| formula | symmetry | functional | k-linear conduction-band spin-splitting coefficient [eV Å] |
|---|---|---|---|
| NaAlPo2 | I4/mcm | ML-r²SCAN + SOC | 0.0000 |
| BaSc2Se4 | No. 62 | ML-r²SCAN + SOC | 0.0000 |
| Na2Ti4O9 | No. 12 | ML-r²SCAN + SOC | 0.0000 |
| Cu3TaTeSe2S | No. 8 | ML-r²SCAN + SOC | 0.3434 |
| NaNiC2 | P4/mmm | ML-r²SCAN + SOC | 0.0000 |
| Cu2CdO2(SeO4) | No. 2 | ML-r²SCAN + SOC | 0.0000 |
| K2CaH4 | No. 139 | ML-r²SCAN + SOC | 0.0000 |
| Ba2LiInO4 | No. 123 | ML-r²SCAN + SOC | 0.0000 |